Properties predicted by machine learning for possibly hypothetical materials (not first-principles results).

Task: estimate the ML-r2SCAN+rVV10 result for CaP3 [C2/m].
Answer: effective mass of a hole (m*h) 0.54 m_0

Task: estimate the ML model of a dielectric-dependent hybrid+SOC result for the LaAlxY1−xO3 (x = 0.5)/SrTiO3 heterojunction on a (001) LaScO3 substrate (remark: this method failed a lab check).
Answer: conduction-band offset (SrTiO3 minus LaAl0.5Y0.5O3) -2.95 eV